PdPTe in Pbca, orthorhombic, temp. 300 K | ML-r²SCAN | lattice thermal conductivity (c) 6.4 W/(m K)